Estimated by a model fitted to DFT

Vacancy-assisted diffusion of substitutional P on O sites in Ga2O3 (gallium oxide) (No. 12) (β-phase, q = -1) was studied in ML-predicted HSE06 hybrid DFT, where its migration barrier equals 3.89 eV. Within ML-predicted r2SCAN meta-GGA, C_i diffusion in SnO2 (tin dioxide) (No. 136) (rutile, q = +2) is found to have a migration barrier of 1.25 eV. Within surrogate HSE06 hybrid DFT, interstitial vanadium diffusion in ZrSiO4 (zirconium silicate) (No. 141) (zircon-type, q = +3) is found to have a migration barrier of 0.62 eV. Vacancy-assisted diffusion of substitutional P on O sites in HfO2 (hafnium oxide) (No. 14) (monoclinic, q = +1) was studied in surrogate r2SCAN meta-GGA, where its migration barrier equals 2.55 eV.